Surrogate-model predictions

With ML-r2SCAN+rVV10, we obtain for SrCN2(01-12) on a ScAlN2(110) [wurtzite (10-10)] substrate an interfacial work of separation of 1.24 J m-2.
With ML-r2SCAN+rVV10, we obtain for Sr2Nb2O7(010) on a tetragonal BaTiO3(210) substrate an interfacial work of separation of 1.1 J m-2.
Calculations on Na(100) on a MgI2(0001) substrate with ML-r2SCAN+rVV10 (remark: this method failed a lab check: work of separation) yield an interfacial work of separation of 0.17 J m-2.
With ML-r2SCAN+rVV10, we obtain for LaRh2(100) on an A15 W(100) substrate an interfacial work of separation of 4.64 J m-2.
Calculations on PtCoO2(0001) on a TaGe2(0001) substrate with ML-r2SCAN+rVV10 yield an interfacial work of separation of 5.71 J m-2.
With ML-r2SCAN+rVV10, we obtain for RuS2(100) on a CaTiO3(010) substrate an interfacial work of separation of 0.85 J m-2.
Calculations on TaMoN(001) on a CaP(10-10) substrate with ML-r2SCAN+rVV10 (remark: this method failed a lab check: work of separation) yield an interfacial work of separation of 1.44 J m-2.
Calculations on CoAl(110) on a Ni3Sn4(001) substrate with ML-r2SCAN+rVV10 yield an interfacial work of separation of 2.52 J m-2.
With ML-r2SCAN+rVV10, we obtain for Rh(001) bonded to GaN(10−10) (remark: this method failed its lab check) an interfacial work of separation of 2.92 J m-2.
With ML-r2SCAN+rVV10, we obtain for Sc2O2S(0001) on a B6P(10-11) substrate an interfacial work of separation of 1.73 J m-2.
With ML-r2SCAN+rVV10, we obtain for Be(0001) on Ta2Si(112) (CuAl2 structure) (remark: this method has passed no lab check, and failed one on pairs that react) an interfacial work of separation of 3.35 J m-2.
Calculations on BaAg2(112) on a Nb3B2(100) substrate with ML-r2SCAN+rVV10 yield an interfacial work of separation of 1.99 J m-2.
With ML-r2SCAN+rVV10, we obtain for Pm-3m HfRu(110) on Pnma LaRhO3(100) (remark: this method failed a lab check: work of separation) an interfacial work of separation of 4.5 J m-2.
With ML-r2SCAN+rVV10, we obtain for Pnma PtSi(101) on R-3m KHoS2(0001) (remark: this method failed a lab check: work of separation) an interfacial work of separation of 0.42 J m-2.
Calculations on Ru(0001) on a Li3N(10-10) substrate with ML-r2SCAN+rVV10 (remark: this method failed a lab check: work of separation) yield an interfacial work of separation of 1.61 J m-2.
With ML-r2SCAN+rVV10, we obtain for ScPt3(111) on a Pd2Ge(11-21) substrate an interfacial work of separation of 3.24 J m-2.
Calculations on Hf3Si2(100) on a SrO(100) substrate with ML-r2SCAN+rVV10 (remark: this method failed a lab check: work of separation) yield an interfacial work of separation of 2.01 J m-2.
Calculations on Nb3Al2C(110) on a LaOF(100) substrate with ML-r2SCAN+rVV10 (remark: this method failed a lab check: work of separation) yield an interfacial work of separation of 1.47 J m-2.
Calculations on P21/c TlAsS2(001) on Fm-3m GeTe(100) with ML-r2SCAN+rVV10 yield an interfacial work of separation of 0.33 J m-2.
With ML-r2SCAN+rVV10, we obtain for AlAs(110) on a K2Te(110) substrate an interfacial work of separation of 0.6 J m-2.
Calculations on GaAs(110) on a BiNbO4(010) substrate with ML-r2SCAN+rVV10 yield an interfacial work of separation of 0.4 J m-2.
Calculations on MoSe2(0001) on a ScAl3N4(010) [wurtzite (11-20)] substrate with ML-r2SCAN+rVV10 yield an interfacial work of separation of 0.43 J m-2.
With ML-r2SCAN+rVV10, we obtain for Sc3InN(100) on an Al4C3(0001) substrate (remark: this method failed a lab check: work of separation) an interfacial work of separation of 1.51 J m-2.
Calculations on Bi2Al4O9(010) on a SrTa2O6(100) substrate with ML-r2SCAN+rVV10 yield an interfacial work of separation of 0.94 J m-2.